{"formula": "Ti3GeO8", "sg": "#21", "case": "substitutional Al on the Ti site", "xc": "ML-HSE06", "remark": "further charges may be stable", "(+/0) defect level below the bottom of the conduction band [eV]": 3.47}
{"formula": "niobium sulfide NbS3", "sg": "#14", "case": "substitutional Cl on the S site", "xc": "ML-HSE06", "remark": "further charges may be stable", "(+/0) defect level below the bottom of the conduction band [eV]": 0.75}
{"formula": "Mg3Zn2Sb10O30", "sg": "P42/mnm", "case": "Pr on Mg's site", "xc": "ML-r²SCAN with HSE06 band edges", "remark": "further charges may be stable; 4f levels left out", "(+/0) defect level below the bottom of the conduction band [eV]": 0.00}
{"formula": "K2ZrAs2O6", "sg": "#164", "case": "missing O atom", "xc": "ML-r²SCAN with HSE06 band edges", "remark": "further charges may be stable", "(+/0) defect level below the bottom of the conduction band [eV]": 2.74}
{"formula": "MgGeAs2", "sg": "I-42d", "case": "Cr on Mg's site", "xc": "ML-r²SCAN with HSE06 band edges", "remark": "further charges may be stable", "(+/0) defect level below the bottom of the conduction band [eV]": 1.35}
{"formula": "Cu2Ga2Te3S", "sg": "#5", "case": "substitutional Zn on the Cu site", "xc": "ML-DD-RSH-CAM", "remark": "further charges may be stable", "(+/0) defect level below the bottom of the conduction band [eV]": 0.05}
{"formula": "magnesium zinc selenide MgZnSe2", "sg": "#160", "case": "substitutional Al on the Mg site", "xc": "ML-HSE06", "remark": "further charges may be stable", "(+/0) defect level below the bottom of the conduction band [eV]": 0.02}
{"formula": "potassium lanthanum telluride KLaTe2", "sg": "#166", "case": "interstitial K", "xc": "ML-DD-RSH-CAM", "remark": "further charges may be stable", "(+/0) defect level below the bottom of the conduction band [eV]": 0.11}
{"formula": "cadmium zinc oxide CdZnO2", "sg": "#31", "case": "interstitial O", "xc": "ML-r²SCAN+rVV10 with HSE06 band edges", "remark": "further charges may be stable", "(+/0) defect level below the bottom of the conduction band [eV]": 0.77}
{"formula": "GeS2", "sg": "#142", "case": "substitutional F on the S site", "xc": "ML-DD-RSH-CAM", "remark": "further charges may be stable", "(+/0) defect level below the bottom of the conduction band [eV]": 1.88}
{"formula": "Tl3Cd2P11Pd4", "sg": "P4/mmm", "case": "Pd vacancy", "xc": "ML-HSE06", "remark": "further charges may be stable", "(+/0) defect level below the bottom of the conduction band [eV]": 0.71}
{"formula": "calcium bismuth tantalum oxide CaBi2Ta2O9", "sg": "#36", "case": "substitutional W on the Ta site", "xc": "ML-r²SCAN with HSE06 band edges", "remark": "further charges may be stable", "(+/0) defect level below the bottom of the conduction band [eV]": 1.00}